Learned estimates of DFT results for materials that may not exist:

At the ML-r²SCAN with HSE06 band edges level, Cd on Ra's site in RaCd2V2O8 in I41/acd (in the growth that favours it most) (remark: further charges may be stable) shows an energy of defect formation with the Fermi level at the gap centre of 0.88 eV.
At the ML-r²SCAN+rVV10 with HSE06 band edges level, Ga at the Ge position (Ga_Ge) in Ge₂SSe in #26 (in the growth limit that most favours this defect) (remark: further charges may be stable) shows an energy of defect formation with the Fermi level at the gap centre of 0.94 eV.